These calculated values have been blurred a little, so none is exact.

The approximate r²SCAN migration barrier (in all three dimensions) for Co migration by the vacancy mechanism in Ta (Im-3m, bcc, on Ta's site, paired with a vacancy of Ta) is 1.8 eV.
For the migration barrier (in all three dimensions) for iron diffusing interstitially in GaAs (F-43m, cubic, zinc-blende, q = +1, unpaired electrons: 3) (remark: The search reached its limit of time before it had tried every likely hop, so a lower path is likelier than usual), the approximate r²SCAN value is 0.13 eV.
The predicted migration barrier (within the (0 1 0) plane) for hydrogen diffusing interstitially in ordered Hf0.5Zr0.5O2 (Pc, monoclinic, ordered ferroelectric, q = +1), using approximate r²SCAN, is 0.46 eV.
The migration barrier (in all three dimensions) obtained with approximate r²SCAN for platinum diffusing interstitially in TiO2 (I41/amd, tetragonal, anatase, q = +2) is about 1.5 eV.
Note that the approximate HSE migration barrier (within the (0 0 1) plane) for copper diffusing interstitially in BN (P63/mmc, hexagonal, hexagonal, q = 0, unpaired electrons: 1) is about 0.69 eV.
The table lists the approximate r²SCAN migration barrier (in all three dimensions) for manganese diffusing interstitially in Si (Fd-3m, cubic, diamond-cubic, q = 0, unpaired electrons: 3) (remark: The lowest form's or the saddle's largest moves, in the smaller cell and then in HSE06, add up to over 0.8 Å, so HSE06's value is less sure) as about 0.61 eV.
The approximate HSE migration barrier (within the (0 0 1) plane) for molybdenum diffusing interstitially in BN (P63/mmc, hexagonal, hexagonal, q = +2, unpaired electrons: 2) is 1.35 eV.
If approximate HSE is used for tantalum diffusing interstitially in Si (Fd-3m, cubic, diamond-cubic, q = 0, unpaired electrons: 1) (remark: If the spin changes on the way, to 3 unpaired electrons, the barrier in r2SCAN could be as low as 2.43 eV; If the spin changes on the way, to 3 unpaired electrons, the barrier in HSE06 could be as low as 2.36 eV), the resulting migration barrier (in all three dimensions) is about 2.63 eV.
The short answer is that the approximate r²SCAN migration barrier (along [0 0 1]) for cobalt diffusing interstitially in Si2N2O (Cmc21, orthorhombic, orthorhombic, q = +1, unpaired electrons: 2) is 0.12 eV.
If you need the migration barrier (within the (0 0 1) plane) for calcium diffusing interstitially in WSe2 (P63/mmc, hexagonal, bulk 2H, q = +2) (remark: r2SCAN's barrier changed by -0.26 eV from the smaller supercell to the larger, so it may not be converged in the cell's size), approximate HSE gives about 1.69 eV.
For arsenic diffusing interstitially in Ge (Fd-3m, cubic, diamond-cubic, q = 0, unpaired electrons: 1), we find the approximate r²SCAN migration barrier (in all three dimensions) to be about 0.27 eV.
The approximate r²SCAN migration barrier (in all three dimensions) for molybdenum diffusing interstitially in Cu2O (Pn-3m, cubic, cuprite, q = +2) (remark: The search reached its limit of time before it had tried every likely hop, so a lower path is likelier than usual) is 1.05 eV.
What does approximate r²SCAN give for the migration barrier (along [0 0 1]) of V_Hf-mediated Ti_Hf diffusion in HfO2 (Pca21, orthorhombic, polar orthorhombic, q = -4)? about 2.2 eV.
At the approximate r²SCAN level, the migration barrier (in all three dimensions) for hydrogen diffusing interstitially in YOF (R-3m, rhombohedral, rhombohedral, q = -1) is about 1.88 eV.
The approximate r²SCAN migration barrier (in all three dimensions) for hafnium diffusing interstitially in C (Fd-3m, cubic, diamond-cubic, q = 0) is about 3.56 eV.
